# Learned estimates of DFT results for real and hypothetical materials

Q: What does ML-r2SCAN+U give for NaLuNiWO6 (P21) (remark: without LO-TO splitting)?
A: The highest-frequency Γ mode without LO–TO splitting is 857 cm⁻¹.

Q: What does an ML model of the study of adsorption in HSE06+D4 (starting from r2SCAN's structures) give for B2Ni3Zn(20-1) surface (C2/m, no. 12)?
A: The ΔE_H* (HSE06+D4) is -0.6 eV.

Q: What does ML-r²SCAN give for GaScZn2 (Cmcm, no. 63)?
A: The elastic shear modulus is 53 GPa.

Q: What does ML-r²SCAN give for Al2GaHf2Mn3Ni4 (Im-3m, no. 229)?
A: The plasma energy is 2.8 eV.

Q: What does ML-HSE give for ClO6RbSb4 (P6/mmm, no. 191)?
A: The predicted energy band gap is 3.8 eV.

Q: What does an ML model of the study of a defect (r2SCAN, against HSE06's band edges, with one trapped carrier's self-interaction removed) give for K_Ba in BaSSe4Zn4 (Imm2, no. 44) (remark: further charges may be stable)?
A: The ΔHf of the defect at EF = E_VBM + Eg/2 in its most favorable growth limit is -0.3 eV.

Task: estimate the ML-r2SCAN+rVV10 with HSE06 band edges result for a film of hexagonal MoN(11-20) on tetragonal CdZnTe2(100) [zincblende (110)] (remark: this method failed a lab check).
Answer: Schottky barrier height for electrons 0.5 eV

Task: estimate the ML-r²SCAN result for BO4Ta(100) surface (P-1, no. 2).
Answer: E_vac − E_VBM 7.8 eV

Q: What does ML-r²SCAN give for Ba4O11Si4 (P21, no. 4) (remark: without LO-TO splitting)?
A: The highest-frequency Γ mode without LO–TO splitting is 1070 cm⁻¹.

Task: estimate the ML-r2SCAN+rVV10 with HSE06 band edges result for a monoclinic TiS3(001)/hexagonal MoTe2(0001) stack.
Answer: barrier height for holes going from TiS3 to MoTe2 -0.5 eV

Task: estimate the ML-HSE result for Yb_Ca in CaO7Si2Zr (C2, no. 5) (remark: further charges may be stable).
Answer: (0/1+) level relative to the valence band maximum 3.8 eV

Task: estimate the ML-HSE result for CrMn2O6Sc (P1, no. 1).
Answer: predicted energy band gap 2.2 eV